formula; theory; remark; ideal work of separation [J/m^2]
AgC6B6H4O2 (2L); ML-r²SCAN+rVV10; this method failed a lab check; 0.308